Values estimated by a neural network (not simulated directly):

ML-r2SCAN+rVV10 run on single-layer PtSe2 on an Ag(100) electrode finished: unrelaxed work of separation = 0.91 J/m²
ML-r2SCAN+rVV10 run on single-layer SnS2 on a Ni(100) electrode finished: unrelaxed work of separation = 5.74 J/m²